# ML estimates for possibly hypothetical materials

K2Cu2PuTe4 (C2/m) / ML-r2SCAN+rVV10 / shear modulus 14.9 GPa
Ca2Y6Cu4Sb9Pd16W3 (P-6m2), Cu and Pd on each other's sites, charge: 0 / ML-r2SCAN / site-exchange energy for two neighboring atoms -0.01 eV
Ga2O3 (C2/m), C_i center / an ML model of the study of a defect (r2SCAN, against HSE06's band edges, with one trapped carrier's self-interaction removed) (remark: further charges may be stable) / E_form (mid-gap Fermi level, growth conditions favoring the defect) 3.28 eV
NdMn2SbS6 (P2221), (100) surface / ML-r2SCAN (remark: 4f levels left out) / ionization energy 5.47 eV
BaMnGe (P4mm) / ML-rev-vdW-DF2 / estimated band gap 0.00 eV
FeTe2 (Pnnm), F on Te's site / ML-r2SCAN with HSE06 band edges (remark: further charges may be stable) / (0/+) thermodynamic transition level above the valence band edge 0.14 eV
Ni2Ge (10-10) (P6_3/mmc) / ML-r2SCAN / surface energy 1.62 J m⁻²
Rb3Nd(PO4)2 (P-3m1) / ML-HSE06 / high-frequency dielectric constant 2.60